interface of In<sub>x</sub>Al<sub>1−x</sub>P (x = 0.625) with Zn<sub>0.8125</sub>Mg<sub>0.1875</sub>S<sub>0.875</sub>Te<sub>0.125</sub>, strained to AlAs<sub>0.55</sub>Sb<sub>0.45</sub> (001)
functional: ML-HSE06+SOC
remark: this method failed a lab check
valence-band offset (In<sub>0.625</sub>Al<sub>0.375</sub>P minus Zn<sub>0.8125</sub>Mg<sub>0.1875</sub>S<sub>0.875</sub>Te<sub>0.125</sub>): 0.29 eV

P-421m BaSe3(001) on Fm-3m Mg2Sn(111)
functional: ML-r²SCAN+rVV10 with HSE06 band edges
valence-band offset (BaSe<sub>3</sub> minus Mg<sub>2</sub>Sn): -1.62 eV